Task: estimate the ML-r2SCAN+rVV10 result for Sb/Te site exchange in Sb2TeS2 [R3m] (charge: 0).
Answer: close anti-site pair energy 1.06 eV

Q: What does ML-r2SCAN meta-GGA give for Sn/Sc site exchange in Sc7Sn3 [Immm] (charge: 0)?
A: The close anti-site pair energy is 2.35 eV.

Task: estimate the ML-r2SCAN meta-GGA result for Sb/O site exchange in OsW7Sb16O48 [P1] (charge: 0).
Answer: close anti-site pair energy 4.24 eV

Task: estimate the ML-r2SCAN meta-GGA result for Ga/Zn site exchange in TiZn4Ga2O9 [P-62c] (charge: 0).
Answer: close anti-site pair energy -0.10 eV

Task: estimate the ML-r2SCAN meta-GGA result for Nd/Nb site exchange in Nd3NbO7 [C2221] (charge: 0).
Answer: close anti-site pair energy 2.01 eV

Task: estimate the ML-r2SCAN meta-GGA result for Al/Ge site exchange in Ge4Al5 [Cmmm] (charge: 0).
Answer: close anti-site pair energy 0.66 eV

Task: estimate the ML-r2SCAN meta-GGA result for Ba/Be site exchange in Ba2BeSi2O7 [P-421m] (charge: 0).
Answer: close anti-site pair energy 4.87 eV

Task: estimate the ML-r2SCAN meta-GGA result for Sr/Ir site exchange in Sr5Ir3O12 [P-6] (charge: 0).
Answer: close anti-site pair energy 4.01 eV

Q: What does ML-r2SCAN meta-GGA give for Hf and Mg on each other's sites in Mg4HfN4 [P-43m] (charge: 0)?
A: The close anti-site pair energy is 1.19 eV.

Q: What does ML-r2SCAN meta-GGA give for Hf/Gd site exchange in Gd2MgHfO6 [P21/m] (charge: 0)?
A: The close anti-site pair energy is 1.02 eV.

Task: estimate the ML-r2SCAN meta-GGA result for Fe/N site exchange in Fe6ZnGaN [F-43m] (charge: 0).
Answer: close anti-site pair energy 4.59 eV

Task: estimate the ML-r2SCAN meta-GGA result for In/Pt site exchange in fluorite-type PtIn2 (charge: 0).
Answer: close anti-site pair energy 2.65 eV

Task: estimate the ML-r2SCAN meta-GGA result for Cu/Fe site exchange in FeCu7 [R3m] (charge: 0).
Answer: close anti-site pair energy -0.25 eV

Q: What does ML-r2SCAN meta-GGA give for Mn/Sc site exchange in Sc3Mn5AlGa4 [P63/mmc] (charge: 0)?
A: The close anti-site pair energy is 1.14 eV.

Q: What does ML-r2SCAN meta-GGA give for V/Pd site exchange in Pd3V8 [C2/m] (charge: 0)?
A: The close anti-site pair energy is 0.23 eV.

Q: What does ML-r2SCAN meta-GGA give for Mn/Ru site exchange in Ca2Ru3Mn5 [Ibam] (charge: 0)?
A: The close anti-site pair energy is 0.06 eV.